Estimates for ideal, clean interfaces

Crystal & Method & Remark & Work per unit area to separate the interface into two free surfaces [J m⁻²] \\
\hline
Hf3Ge2(110) (P4/mbm) on K3OI(110) (Pm-3m) & ML-estimated r2SCAN+rVV10 & this method failed a lab check: work of separation & 0.42 \\
BeSiN2(010) (Pna21) on ZnGeN2(100) (Pna21) & ML-estimated r2SCAN+rVV10 & - & 2.15 \\
InVO4(010) (Cmcm) on ZrSiO4(100) (I41/amd) & ML-estimated r2SCAN+rVV10 & - & 2.27 \\
Ta3B2(110) (P4/mbm) on BaMg2P2(10-11) (P-3m1) & ML-estimated r2SCAN+rVV10 & this method failed a lab check: work of separation & 2.02 \\